ML-HSE06 with spin–orbit coupling gives the In₀.₁₈₇₅Al₀.₈₁₂₅As/Ge interface on InP(001) (remark: this method failed a lab check) a hole barrier from the first layer into the second of -1.05 eV.
ML-HSE06 with spin–orbit coupling gives the GaP/Zn₀.₄₃₇₅Mg₀.₅₆₂₅S interface on InP(001) (remark: this method failed a lab check) a hole barrier from the first layer into the second of 1.57 eV.
ML-HSE06 with spin–orbit coupling predicts that the Ge₀.₉₃₇₅Sn₀.₀₆₂₅/AlAs₀.₅₆₂₅Sb₀.₄₃₇₅ interface on GaAs(001) (remark: this method failed a lab check) has a hole barrier from the first layer into the second of 0.66 eV.
ML-HSE06 with spin–orbit coupling gives the Hg₀.₀₆₂₅Zn₀.₉₃₇₅Se/In₀.₁₂₅Al₀.₈₇₅P interface on GaAs(001) (remark: this method failed a lab check) a hole barrier from the first layer into the second of -0.01 eV.
ML-HSE06 with spin–orbit coupling gives the In₀.₈₁₂₅Ga₀.₁₈₇₅P/InP interface on In₀.₃₁₂₅Al₀.₆₈₇₅As₀.₈₇₅Sb₀.₁₂₅(001) (remark: this method failed a lab check) a hole barrier from the first layer into the second of 0.02 eV.
ML-HSE06 with spin–orbit coupling predicts that the GaSb/In₀.₁₈₇₅Al₀.₃₁₂₅Ga₀.₅Sb interface on Al₀.₈₁₂₅Ga₀.₁₈₇₅Sb(001) (remark: this method failed a lab check) has a hole barrier from the first layer into the second of 0.13 eV.
ML-HSE06 with spin–orbit coupling predicts that In0.0625Al0.125Ga0.8125N/CdO on AlN(0001) (remark: this method failed a lab check) has a hole barrier from the first layer into the second of -0.48 eV.
ML-HSE06 with spin–orbit coupling gives the Al₀.₁₈₇₅Ga₀.₈₁₂₅As₀.₃₇₅Sb₀.₆₂₅/Al₀.₅Ga₀.₅Sb interface on Al₀.₆₂₅Ga₀.₃₇₅Sb(001) (remark: this method failed a lab check) a hole barrier from the first layer into the second of 0.12 eV.
ML-HSE06 with spin–orbit coupling predicts that ZnSe0.75Te0.25/Si0.9375Sn0.0625 on Ge(110) (remark: this method failed a lab check) has a hole barrier from the first layer into the second of -0.57 eV.
ML-HSE06 with spin–orbit coupling predicts that the In₀.₆₈₇₅Al₀.₃₁₂₅P/AlAs interface on GaAs₀.₈₇₅Sb₀.₁₂₅(001) (remark: this method failed a lab check) has a hole barrier from the first layer into the second of -0.07 eV.
ML-HSE06 with spin–orbit coupling predicts that the GaAs₀.₃₁₂₅Sb₀.₆₈₇₅/ZnSe₀.₅Te₀.₅ interface on GaAs(001) (remark: this method failed a lab check) has a hole barrier from the first layer into the second of 1.06 eV.
ML-HSE06 with spin–orbit coupling predicts that the InSb/In₀.₈₁₂₅Al₀.₁₈₇₅P interface on InP(001) (remark: this method failed a lab check) has a hole barrier from the first layer into the second of 1.60 eV.
ML-HSE06 with spin–orbit coupling predicts that the MgSe₀.₀₆₂₅Te₀.₉₃₇₅/MgTe interface on CdTe(001) (remark: this method failed a lab check) has a hole barrier from the first layer into the second of 0.01 eV.
ML-HSE06 with spin–orbit coupling predicts that the In₀.₆₈₇₅Al₀.₃₁₂₅As₀.₈₁₂₅P₀.₁₈₇₅/ZnS₀.₇₅Te₀.₂₅ interface on GaAs(001) (remark: this method failed a lab check) has a hole barrier from the first layer into the second of 0.66 eV.
ML-HSE06 with spin–orbit coupling gives the GaSb/In₀.₈₇₅Al₀.₁₂₅P₀.₆₈₇₅Sb₀.₃₁₂₅ interface on Zn₀.₆₈₇₅Cd₀.₃₁₂₅S(001) (remark: this method failed a lab check) a hole barrier from the first layer into the second of 0.70 eV.
ML-HSE06 with spin–orbit coupling predicts that the In₀.₁₈₇₅Al₀.₁₂₅Ga₀.₆₈₇₅As₀.₅P₀.₅/In₀.₀₆₂₅Al₀.₃₁₂₅Ga₀.₆₂₅As interface on InP(001) (remark: this method failed a lab check) has a hole barrier from the first layer into the second of -0.04 eV.